Estimated by a model fitted to DFT

rhombohedral LaAlO3, nearest-neighbor pair of tungsten at an aluminum site and germanium replacing a lanthanum atom | ML-estimated HSE06 | stabilization energy of the pair in Ge_La(+1) + W_Al(+1) → Ge_La–W_Al(+2) 0.5 eV